crystal & method & unrelaxed work of separation [J/m²] \\
\hline
single-layer GaS in contact with ZrC(100) & ML-r²SCAN+rVV10 & 0.50 \\
single-layer BiOBr in contact with Ti2CCl2 & ML-r²SCAN+rVV10 & 0.23 \\
monolayer h-BN on In(101) & ML-r²SCAN+rVV10 & 0.30 \\
single-layer MoSi2N4 in contact with Pt(100) & ML-r²SCAN+rVV10 & 0.58 \\
single-layer ZrNCl in contact with 1T-TaSe2 & ML-r²SCAN+rVV10 & 0.24 \\
single-layer SnSe in contact with Au(111) & ML-r²SCAN+rVV10 & 0.89 \\
monolayer GaTe on Fe(110) & ML-r²SCAN+rVV10 & 1.20 \\
monolayer PdS2 on Ga(010) & ML-r²SCAN+rVV10 & 1.29 \\
monolayer MoSe2 on Ag(110) & ML-r²SCAN+rVV10 & 0.77 \\
single-layer SnS2 in contact with PdBi2 & ML-r²SCAN+rVV10 & 0.43 \\
monolayer ZrSe3 on Cd(10-10) & ML-r²SCAN+rVV10 & 0.72 \\
single-layer GeS in contact with ZrSiS & ML-r²SCAN+rVV10 & 0.32 \\
single-layer SnS2 in contact with Ta2Se & ML-r²SCAN+rVV10 & 0.38 \\
monolayer PdSe2 on Mg(0001) & ML-r²SCAN+rVV10 & 3.45 \\
monolayer GeS on Ni(100) & ML-r²SCAN+rVV10 & 3.51 \\
single-layer MoSSe (Se side down) in contact with Ga(010) & ML-r²SCAN+rVV10 & 0.38 \\
single-layer BiOI in contact with Zn(10-10) & ML-r²SCAN+rVV10 & 0.30 \\
single-layer SnS in contact with Ru(0001) & ML-r²SCAN+rVV10 & 2.34 \\
single-layer BiOBr in contact with Ti(0001) & ML-r²SCAN+rVV10 & 2.52 \\
single-layer arsenene in contact with CoSi2(111) & ML-r²SCAN+rVV10 & 0.79 \\
single-layer MoS2 in contact with Zr(0001) & ML-r²SCAN+rVV10 & 3.04 \\
monolayer BiOBr on PdTe2 & ML-r²SCAN+rVV10 & 0.22 \\
monolayer HfSe2 on Mg(10-10) & ML-r²SCAN+rVV10 & 0.64 \\
single-layer SnO in contact with VSe2 & ML-r²SCAN+rVV10 & 0.24 \\
single-layer MoSSe (Se side down) in contact with Zr(10-10) & ML-r²SCAN+rVV10 & 2.02 \\
single-layer GeSe in contact with Fe(110) & ML-r²SCAN+rVV10 & 3.29 \\
monolayer BiOI on TiS2 & ML-r²SCAN+rVV10 & 0.24 \\
monolayer PtS2 on Mo(111) & ML-r²SCAN+rVV10 & 4.37 \\
single-layer MoSSe (Se side down) in contact with TiC(100) & ML-r²SCAN+rVV10 & 0.45 \\
single-layer HfS2 in contact with Ru(11-20) & ML-r²SCAN+rVV10 & 2.78 \\
single-layer MoSSe (S side down) in contact with Nb(100) & ML-r²SCAN+rVV10 & 3.50 \\
single-layer InSe in contact with Re(0001) & ML-r²SCAN+rVV10 & 2.33 \\